Predictions of a model fitted to DFT for known or invented materials (not calculations):

[ML-r2SCAN] orthorhombic bismuth cobalt selenide BiCoSe3 (space group Pnma): energy separation between the two highest valence bands = 0.04 eV
[ML-r2SCAN] monoclinic TiPd3Zn9 intermetallic (space group C2/m): ε′(633 nm) = -8
[ML-r2SCAN and HSE06] trigonal sodium lithium osmium oxide Na2Li2OsO6 (space group P-31m): intensity of the strongest infrared line = 2408 km/mol
[ML-r2SCAN+rVV10 and r2SCAN] hexagonal Rb4KNaBi2 intermetallic (space group P-6m2): m*_pol (electron) = 0.15 mₑ
[ML-r2SCAN+rVV10] tetragonal strontium magnesium silver antimonide Sr2MgAg3Sb4 (space group P-4m2): Fermi-level density of states = 0.13 per eV per atom
[ML-r2SCAN] hexagonal NaHoSn intermetallic (space group P6_3mc): Young modulus = 76 GPa
[ML-r2SCAN] cubic platinum selenide Pt17Se15 (space group Pm-3m): ρ0λ product = 46 ×10⁻¹⁶ Ω m²
[ML-r2SCAN] hexagonal Ta10Ti3Zn5 intermetallic (space group P-62m): elastic constant C12 = 128 GPa